Compound  Symmetry  Method  Maximum theoretical PV efficiency for a 0.5-micrometer-thick absorber (direct absorption only) [%]
C9H11ScO2S  P-1  ML-r2SCAN+rVV10 shifted to the HSE06 gap  0.2
Li<sub>2</sub>Mo<sub>3</sub>Se<sub>4</sub>  P1  ML-r2SCAN shifted to the HSE06 gap  18.3